Estimates, from a fitted model

# ML-estimated volume per atom [Å³/atom]; ML-estimated thermal conductivity [W/mK]; ML-estimated heat of formation [eV/atom]
TbY3C (Pm-3m) = 26.3 2.57 -0.31
C3H5N2OF = 9.14 1.81 -0.36
Cd2.7Sr0.3B2O6 = 11.90 2.49 -2.1
Sr2H6C4O4Cl = 11.49 1.31 -1.2
Rb2Cd2Se3O12 (P21) = 16.25 1.37 -1.3
V8Au = 14.12 17.7 -0.07
Cs9Y14Ge12Rh9 = 29.2 2.76 -0.74
Ba3Co(CN)3 = 20.7 1.68 -0.65
PdH8N2F6 = 8.89 1.82 -1.2
SmH2BrO2 (Pnma) = 13.40 1.54 -2.2
LuAg5Se2O8 = 14.75 0.66 -1.1
Ba2Zn2TeSeO2 = 23.7 1.46 -1.9
BaLiFe3F12 = 12.92 2.12 -2.9
HoGaO3 = 11.61 6.7 -3.1
Sr5Mg2Sb5F = 30.0 1.01 -1.3
H5PbC4O2N = 10.88 1.41 -0.33
FeH5C5IN3O2 = 13.82 2.25 -0.26
CdGe5NH3I2S2 = 23.0 1.14 -0.25
La6NiBr10 = 33.4 0.68 -1.9
KRbFeSi4O10 = 15.05 1.85 -2.8
CsN13 = 16.48 1.43 0.39
C8H6FeO4 = 11.94 2.98 -0.38
Y2Mg2Al3Pd2Pt5 = 17.18 28.0 -1.0
RbCu2H2C3F3O = 13.30 1.26 -1.1